Machine-learning estimates:

| compound | space group | system | method | remark | formation energy with Fermi level at valence band top (charge -1) [eV] |
|---|---|---|---|---|---|
| SiSeS | P21/c | sulfur-site chlorine (ClS), in the growth that favours it most | ML-r²SCAN+rVV10 with HSE06 band edges | further charges may be stable | 4.00 |
| AlN (aluminium nitride) | P63mc | aluminum-site iron (FeAl), in the growth that favours it most | ML-r²SCAN with HSE06 band edges | further charges may be stable | 5.17 |
| SrZnAsF | P4/nmm | zinc-site lithium (LiZn), in the growth that favours it most | ML-r²SCAN with HSE06 band edges | further charges may be stable | 0.21 |
| Ca3Al2P4 | C2/c | aluminum-site silicon (SiAl), in the growth that favours it most | ML-r²SCAN with HSE06 band edges | further charges may be stable | 3.19 |
| InBP2 | P-4m2 | interstitial H, in the growth that favours it most | ML-r²SCAN with HSE06 band edges | further charges may be stable | 2.46 |
| ZnGa2SnP4 | Pmn21 | hydrogen interstitial (H_i), in the growth that favours it most | ML-r²SCAN with HSE06 band edges | further charges may be stable | 3.22 |
| RbC2N7O6 | P-1 | oxygen vacancy (VO), in the growth that favours it most | ML-r²SCAN with HSE06 band edges | further charges may be stable | 4.44 |
| In2S3 (diindium trisulfide) | Cc | native sulfur interstitial (S_i), in the growth that favours it most | ML-r²SCAN with HSE06 band edges | further charges may be stable | 3.19 |
| Cu2HfTe2Se | C2/m | selenium-site nitrogen (NSe), in the growth that favours it most | ML-r²SCAN with HSE06 band edges | further charges may be stable | 1.91 |
| BeAu2GeSe4 | I-4 | hydrogen interstitial (H_i), in the growth that favours it most | ML-r²SCAN+rVV10 with HSE06 band edges | further charges may be stable | 2.44 |
| Fe9Al15O32 | C2 | Cl on O's site, in the growth that favours it most | ML-r²SCAN with HSE06 band edges | further charges may be stable | 6.09 |
| Y3Ag3Sb4 | I-43d | silver vacancy (VAg), in the growth that favours it most | ML-r²SCAN with HSE06 band edges | further charges may be stable | 0.67 |
| CdSbP | C2 | phosphorus-site nitrogen (NP), in the growth that favours it most | ML-r²SCAN+rVV10 with HSE06 band edges | further charges may be stable | 3.30 |
| ZnInPSe | R3m | interstitial H, in the growth that favours it most | ML-r²SCAN with HSE06 band edges | further charges may be stable | 3.33 |
| Cu2MgSiSe3S | Cm | magnesium-site aluminum (AlMg), in the growth that favours it most | ML-r²SCAN with HSE06 band edges | further charges may be stable | 4.04 |
| TlNdS2 | R-3m | hydrogen interstitial (H_i), in the growth that favours it most | ML-r²SCAN+rVV10 with HSE06 band edges | further charges may be stable | 2.63 |
| Mg5Cd6Hg9Se20 | P-1 | hydrogen interstitial (H_i), in the growth that favours it most | ML-r²SCAN+rVV10 with HSE06 band edges | further charges may be stable | 2.96 |
| olivine-type Mg2SnSe4 | - | hydrogen interstitial (H_i), in the growth that favours it most | ML-r²SCAN with HSE06 band edges | further charges may be stable | 3.52 |
| YAl3N4 | Cm | aluminum-site magnesium (MgAl), in the growth that favours it most | ML-r²SCAN with HSE06 band edges | further charges may be stable | 2.01 |
| CdZnTe2 | P3m1 | Gd on Cd's site, in the growth that favours it most | ML-r²SCAN+rVV10 with HSE06 band edges | further charges may be stable | 3.81 |
| Pb2Ti3O8 | C2/m | titanium-site niobium (NbTi), in the growth that favours it most | ML-r²SCAN+rVV10 with HSE06 band edges | further charges may be stable | 4.03 |
| BaCa3C4N8 | R-3m | native nitrogen interstitial (N_i), in the growth that favours it most | ML-r²SCAN with HSE06 band edges | further charges may be stable | 6.13 |
| MnP4 | Cc | O on P's site, in the growth that favours it most | ML-r²SCAN with HSE06 band edges | further charges may be stable | 4.06 |
| BaCuSeF | P4/nmm | hydrogen interstitial (H_i), in the growth that favours it most | ML-r²SCAN with HSE06 band edges | further charges may be stable | 3.45 |
| Ca3Te2S | Cc | native sulfur interstitial (S_i), in the growth that favours it most | ML-r²SCAN+rVV10 with HSE06 band edges | further charges may be stable | 3.47 |
| LuNbO4 (lutetium orthoniobate) | I41/a | hydrogen interstitial (H_i), in the growth that favours it most | ML-r²SCAN with HSE06 band edges | further charges may be stable | 6.37 |
| Sr2AlGeP | P21/m | germanium-site zinc (ZnGe), in the growth that favours it most | ML-r²SCAN+rVV10 with HSE06 band edges | further charges may be stable | 2.05 |
| ZnIn2Se2Te2 | P1 | In vacancy, in the growth that favours it most | ML-r²SCAN+rVV10 with HSE06 band edges | further charges may be stable | 2.83 |
| BiCuFeS3 | P212121 | native sulfur interstitial (S_i), in the growth that favours it most | ML-r²SCAN with HSE06 band edges | further charges may be stable | 2.97 |
| LuLaO2Se | Cmc21 | lutetium vacancy (VLu), in the growth that favours it most | ML-r²SCAN with HSE06 band edges | further charges may be stable | 4.83 |
| GaInP2 | I-42d | phosphorus-on-indium antisite defect (PIn), in the growth that favours it most | ML-r²SCAN with HSE06 band edges | further charges may be stable | 3.77 |